Properties predicted by machine learning for materials that may not exist (not simulated directly)

When Hf₅Sc₁₂Mn₂Pt₁₂ in I4/m is calculated with ML-r2SCAN, the Drude plasma energy ħΩ_p is 2.46 eV. When EuCu₅GeS₄O₃ in Pmmm is calculated with ML-r2SCAN, the Drude plasma energy ħΩ_p is 1.37 eV. We ran ML-r2SCAN, from the Fermi surface on Nb7Al8Zn14CrPt34 in P1 and found that its average plasma frequency is 2.19 eV. We ran ML-r2SCAN on Li₃FeCoHgRh₄ in P4̄2m and found that its Drude plasma energy ħΩ_p is 4.41 eV. We ran ML-r2SCAN on CrMg₂SiN in C2/m and found that its Drude plasma energy ħΩ_p is 2.68 eV. We ran ML-r2SCAN on HfZrMnRh in P4mm and found that its Drude plasma energy ħΩ_p is 3.10 eV. When Sr₂ZrTaO₆ in P2₁/c is calculated with ML-r2SCAN, the Drude plasma energy ħΩ_p is 3.11 eV. When MnIn₆Sn₃Hg₂O₁₈ in C2/c is calculated with ML-r2SCAN+U, the Drude plasma energy ħΩ_p is 0.76 eV. We ran ML-r2SCAN on PtHfCuIn in F4̄3m and found that its Drude plasma energy ħΩ_p is 3.83 eV. When NbVSi₂As₂ in P4mm is calculated with ML-r2SCAN, the Drude plasma energy ħΩ_p is 2.05 eV. When Nb₈AsS in P4mm is calculated with ML-r2SCAN, the plasma energy ħω_p (r2SCAN) is 3.87 eV. We ran ML-r2SCAN on Ba₂Zr₆GaAu in I4mm and found that its Drude plasma energy ħΩ_p is 2.52 eV. When SrAg₃In₂ in P6₃/mmc is calculated with ML-r2SCAN, the Drude plasma energy ħΩ_p is 5.40 eV. When Nb₃WSeS₇ in R3m is calculated with ML-r2SCAN+rVV10, the Drude plasma energy ħΩ_p is 1.61 eV. When Nb₄Ir₅In in Imm2 is calculated with ML-r2SCAN, the Drude plasma energy ħΩ_p is 5.16 eV. When Rh₂RuGa₃ in P4/mmm is calculated with ML-r2SCAN, the Drude plasma energy ħΩ_p is 5.05 eV. We ran ML-r2SCAN on Ti₄InGeC₂ in P6̄m2 and found that its Drude plasma energy ħΩ_p is 3.78 eV. When Nb6Ni6Rh3Se22 in Pm is calculated with ML-r2SCAN+rVV10, the Drude plasma energy ħΩ_p is 1.03 eV. When AuAlSi in F4̄3m is calculated with ML-r2SCAN, the Drude plasma energy ħΩ_p is 5.60 eV. We ran ML-r2SCAN on Sr₄Ca₆Ni₃Sn₃ in Amm2 and found that its Drude plasma energy ħΩ_p is 1.79 eV. When TiIn₂Ge in P2₁ is calculated with ML-r2SCAN, the Drude plasma energy ħΩ_p is 3.43 eV. When LaPt₅In₂ in Immm is calculated with ML-r2SCAN, the Drude plasma energy ħΩ_p is 4.01 eV. We ran ML-r2SCAN on Sr3Ca3Cd4Ga6Cu2 in P-3m1 and found that its Drude plasma energy ħΩ_p is 3.58 eV. When Nb₂Cr₃Mn in P6₃/mmc is calculated with ML-r2SCAN, the Drude plasma energy ħΩ_p is 2.39 eV. We ran ML-r2SCAN+rVV10 on Li7ZnIn6Bi2N8 in P1 and found that its Drude plasma energy ħΩ_p is 2.37 eV. When Ti₄Mn₁₂V₁₇Si₃C₉ in I4/mmm is calculated with ML-r2SCAN, the Drude plasma energy ħΩ_p is 1.87 eV. We ran ML-r2SCAN, from the Fermi surface on Y₅CaAl₃ in P6₃/mcm and found that its average plasma frequency is 2.11 eV. We ran ML-r2SCAN, from the Fermi surface on FeZr₅ in I4/mcm and found that its average plasma frequency is 2.58 eV. We ran ML-r2SCAN+rVV10 on Th₂TiNi₃As₆ in P4mm and found that its Drude plasma energy ħΩ_p is 3.63 eV. We ran ML-r2SCAN on Al₆Cr₅Fe₂Co₂Au₃ in Pm and found that its Drude plasma energy ħΩ_p is 2.23 eV. We ran ML-r2SCAN on Pt₄Nb₃Al₂ in P3̄m1 and found that its Drude plasma energy ħΩ_p is 3.48 eV. When CdTi₂O₄ in Fd3̄m is calculated with ML-r2SCAN, the Drude plasma energy ħΩ_p is 1.53 eV.